Machine-learning estimates, not calculations

With ML-estimated HSE06, we obtain for the nearest-neighbour pair of the Cu_i defect and a single Al vacancy in θ-Al2O3 (space group C2/m) (remark: shallow levels aren't counted) an energy of the +1/0 transition above the valence band top of 0.8 eV. Calculations on Y at a site normally held by Al with a single Y atom replacing Al as its nearest neighbour in rhombohedral perovskite LaAlO3 with estimated HSE06 yield an energy lowering upon pairing, Y_Al(0) + Y_Al(+1) → Y_Al–Y_Al(+1) of 0.02 eV. With ML-HSE06, we obtain for a single Li interstitial and substitutional Re on the Ga site side by side in zinc-blende GaSb a neutral binding energy of 0.48 eV. Calculations on the interstitial Si atom carrying total charge 0 in WS2 (space group P63/mmc) (bulk 2H) with ML-predicted HSE06 yield an activation energy for migration of 0.88 eV. With surrogate HSE06, we obtain for a Br_O substitution paired with a Ge_Sn substitution in rutile SnO2 (space group P42/mnm) (remark: shallow levels aren't counted) a +3/+1 level, VBM-referenced of 0.29 eV. Calculations on a complex of C at a site normally held by As and Ca substituting for Al at nearest-neighbour separation in zinc-blende AlAs with ML-HSE06 yield a binding energy when E_F lies at mid-gap of -0.17 eV. With ML-predicted HSE06, we obtain for Ca in place of one Ga atom paired with Cu substituting for Ga in zinc-blende GaAs (remark: shallow levels aren't counted) a depth of the 0/-1 level below the CBM of 1.25 eV. With surrogate HSE06, we obtain for substitutional F on the C sublattice paired with substitutional O on the Si sublattice in 4H-SiC (space group P63mc) a defect-pair binding energy for F_C(+2) + O_Si(+1) → F_C–O_Si(+3) of 3.23 eV. Calculations on the nearest-neighbour pair of As at a site normally held by N and the Zn-on-Al substitution in wurtzite AlN (space group P63mc) with ML-estimated HSE06 yield a pair binding energy (As_N(+1) + Zn_Al(0) → As_N–Zn_Al(+1)) of 1.8 eV. With surrogate HSE06, we obtain for substitutional calcium on the hafnium sublattice paired with substitutional rhenium on the hafnium sublattice in monoclinic HfO2 (space group P21/c) a pair binding energy for a Fermi level at mid-gap of 0.85 eV. With ML-estimated HSE06, we obtain for As occupying one Si site next to an extra Li atom between lattice sites in SiGe, ordered as zinc blende (the real alloy is random) (remark: shallow levels aren't counted) a +2/0 level, VBM-referenced of 0.84 eV. Calculations on Fe in place of one Ga atom beside an Al atom occupying a Ga site in crystalline InGaZnO4, with Ga and Zn ordered in rows with ML-estimated HSE06 (remark: shallow levels aren't counted) yield a thermodynamic charge transition level (+1/0) from the valence band of 0.35 eV. With estimated HSE06, we obtain for a single La atom replacing B and the Y-on-B substitution on neighbouring sites in zinc-blende BAs a binding energy when E_F lies at mid-gap of 0.02 eV. With ML-estimated r2SCAN, we obtain for Sn atom at an interstitial site, q = +1 in WSe2 (space group P63/mmc) (bulk 2H) a long-range migration barrier of 1.37 eV. With ML-HSE06, we obtain for a complex of Li at a Ga site and an extra, interstitial Cl atom in wurtzite GaN (remark: shallow levels aren't counted) a 0/-1 level relative to the VBM of 0.92 eV. Calculations on Cl(i) in the -1 charge state in rock-salt MgO with ML-estimated r2SCAN yield an energy barrier for diffusion (excluding formation) of 1.44 eV. With ML-estimated r2SCAN, we obtain for substitutional Be on the B sublattice diffusing with a B vacancy [-4] in cubic BN a migration barrier of 2.95 eV. Calculations on the Cl_O-Sc_Sr pair in tetragonal SrTiO3 (space group I4/mcm) with surrogate HSE06 yield an equilibrium binding energy at mid-gap of 0.1 eV. Calculations on La on Zr's site next to P on O's site in baddeleyite (ZrO2) with surrogate HSE06 (remark: shallow levels aren't counted) yield a +2/+1 ionization level above the VBM of 2.65 eV. With surrogate HSE, we obtain for vanadium diffusing interstitially in Sc2O3 (space group Ia-3) (bixbyite, +2 charge state) a migration barrier of 2.35 eV. Calculations on interstitial vanadium diffusion in rutile GeO2 (+2 charge state) with surrogate HSE yield a migration barrier of 1.08 eV. With ML-r2SCAN, we obtain for Hf on interstitial sites [+1] in zinc-blende CdTe a migration energy of 1.15 eV. Calculations on Pd substituting for C in the first coordination shell of a single Pd atom replacing C in diamond (C) with ML-HSE06 yield a binding energy of the complex formed via Pd_C(-1) + Pd_C(0) → Pd_C–Pd_C(-1) of 3.78 eV. Calculations on a Sc_Si substitution paired with an yttrium atom occupying a silicon site in alpha-quartz SiO2 (space group P3221) with surrogate HSE06 (remark: shallow levels aren't counted) yield a 0/-1 ionization level above the VBM of 2.02 eV. Calculations on the Sr-on-La substitution next to substitutional I on the O site in hexagonal La2O3 with estimated HSE06 (remark: shallow levels aren't counted) yield a +6/+4 level, VBM-referenced of 0.23 eV. With surrogate r2SCAN, we obtain for Mn(i) carrying total charge +1 in TiO2 (space group I41/amd) (anatase) a rate-limiting migration barrier of 0.96 eV. With ML-estimated HSE06, we obtain for an extra F atom between lattice sites immediately neighbouring an extra H atom between lattice sites in Hf0.5Zr0.5O2 in hafnia's polar orthorhombic form, with Hf and Zr in alternate (001) planes a charge-conserving binding energy for F_i(-1) + H_i(-1) → F_i–H_i(-2) of 0.23 eV. With estimated HSE06, we obtain for Na on the Be sublattice and one Na atom in place of a host Be atom side by side in wurtzite BeO a pair binding energy for a Fermi level at the valence band's top of 0.74 eV. Calculations on the nearest-neighbour configuration of Fe at a site normally held by Zn and the P_Zn substitutional defect in cubic ZnS with ML-predicted HSE06 (remark: shallow levels aren't counted) yield a +1/-1 charge-state transition energy above the VBM of 2.27 eV. Calculations on Fe on Si's site next to P on N's site in Si2N2O (space group Cmc21) with ML-estimated HSE06 yield a complex binding energy with E_F at the valence band's top of 2.46 eV. Calculations on Na on Zn's site next to Ti on Zn's site in wurtzite ZnO with ML-HSE06 yield a binding energy of the +1 complex of 1.13 eV. Calculations on a complex of hafnium on the silicon site and tin on the silicon site in β-Si3N4 with estimated HSE06 yield a neutral binding energy of -0.1 eV.